Machine-learning estimates, not calculations

{"formula": "monoclinic HfO2", "case": "substitutional Sn on the Hf site adjacent to the N_i defect", "xc": "surrogate HSE06", "binding energy when E_F lies at the conduction band's bottom [eV]": -0.76}